Estimated by a model fitted to DFT

crystal, functional, remark, work of separation [J/m²]
Y2Si2O7(110)/K2PtS2(011) interface, ML-predicted r2SCAN+rVV10, -, 0.97
Ra(100)/Ba4Sb2O(001) interface, ML-predicted r2SCAN+rVV10, this method failed a lab check: work of separation, 0.66
Immm LiC(101) on P-3m1 BaMg2Bi2(10-11), ML-predicted r2SCAN+rVV10, -, 0.6
Hf(0001)/BiTaO4(010) interface, ML-predicted r2SCAN+rVV10, this method failed a lab check: work of separation, 2.28
P63/mmc V2AlC(0001) on I-42d AgAlTe2(101), ML-predicted r2SCAN+rVV10, this method failed a lab check: work of separation, 2.29
Pd(001) on top of Sc2Si2O7(110), ML-predicted r2SCAN+rVV10, this method failed a lab check: a work of adhesion's change between two substrates, 0.98
cubic TaN(100)/SiC2N4(100) interface, ML-predicted r2SCAN+rVV10, this method failed a lab check: work of separation, 1.58
SrNbO3(101)/SrRuO3(010) interface, ML-predicted r2SCAN+rVV10, -, 3.91
Pt2Si3(10-10)/NdCd(100) interface, ML-predicted r2SCAN+rVV10, -, 3.15
ZrSi2(021)/IrGe(001) interface, ML-predicted r2SCAN+rVV10, -, 2.99
Pt3Te4(0001)/V3Ge(111) interface, ML-predicted r2SCAN+rVV10, -, 2.6
Cs(111)/Cr2O3(0001) interface, ML-predicted r2SCAN+rVV10, this method failed a lab check: work of separation, 1.52
Ag(110)/ScS(100) interface, ML-predicted r2SCAN+rVV10, -, 1.08
CoAl(110)/Ca2Ge(001) interface, ML-predicted r2SCAN+rVV10, this method failed a lab check: work of separation, 1.72
Au(111) on GaN(10−10) (wurtzite structure), ML-predicted r2SCAN+rVV10, this method failed its lab check, 1.6
CsCl(100)/BaH2(100) interface, ML-predicted r2SCAN+rVV10, -, 0.43